Estimates, from a fitted model

# ML-estimated energy gap [electron volts]
CaP1.4Sb0.6 (P21/c) = 1.09
KCa2Ta3O10 = 3.91
Ag0.4Cr0.1Cu0.55In0.9Te2 = 0.90
BaTi2S5 = 1.00
Ag1.52Cu1.48AsS4 = 1.51
Be0.38Zn0.62O = 4.55
La0.3Y0.7CuTe2 = 0.66
Ga4S3 = 1.87
Li0.43La2Cu0.57O4 = 2.01
Ga0.9Sb1.1YO4Br = 3.01
Ti0.6Zr0.4O2 (I4_1/amd) = 3.44
Zn0.49Fe0.51S = 1.72
Nb3IBr6 = 0.69
Ge1.37Sn0.63Sb2Te5 = 0.45
Cs3.68Rb0.32Re6S13 (C2/c) = 0.78
NaGa5S8 = 3.40
Rb2SeBr6 = 2.05
Rb0.95Cs0.05BiSe2 = 0.94
TlNbO3 = 2.74
Fe11(ZnO6)5 = 0.99
Sr3Tm2O5F2 = 5.85
Ag1.92Na0.08S4GeZn (Pmn2_1) = 2.47
ScCrTeO6 = 2.85
As4Al2O13 = 5.23
Zn5Au3O9F = 2.19
Co4Ir2S9 = 0.51
Y1.94Bi0.06S2O = 2.87
Hg0.2Be0.8Se = 2.60
CaAg2SnS4 = 1.74
Rb2Al3AgSe6 = 2.72
NaNbAg2S4 = 2.38
Cs2Se8Pb3Hg = 1.42